Estimated by a model fitted to DFT

[estimated HSE06] monoclinic HfO2, Ca_Hf substitution next to a Co_i interstitial (remark: shallow levels aren't counted): -1/-2 thermodynamic level (from VBM) = 4.54 eV